Machine-learning estimates, not calculations

Cu(111) [Fm3̄m]/CaMoO₄(001) [I4₁/a] stack | surrogate r2SCAN+rVV10 (remark: this method failed a lab check: work of separation) | work of separation W_sep: 0.62 J m-2